Estimated by a model fitted to DFT

crystal; space group; case; theory; result
4H-carborundum; #186; Ga(Si)–Cl(Si) complex; ML-predicted HSE; complex binding energy for Cl(Si)•• + Ga(Si)′ ⇌ (Cl(Si)-Ga(Si))• (isolated defects minus complex) 1.08 eV
ferroelectric orthorhombic hafnium(IV) oxide; -; Sc(Hf)–Lu(Hf) complex; ML-predicted HSE; complex binding energy for Lu(Hf)• + Sc(Hf)• ⇌ (Lu(Hf)-Sc(Hf))•• (isolated defects minus complex) 0.82 eV
quartz (silicon(IV) oxide); #154; B(Si)–As(Si) complex; ML-estimated HSE; complex binding energy for Fermi energy at the conduction band edge (isolated defects minus complex) -0.58 eV
alpha-Al2O3; R-3c; Ba on Al's site next to Fe on Al's site; ML-HSE; complex binding energy for neutral pair from neutral constituents (isolated defects minus complex) 0.92 eV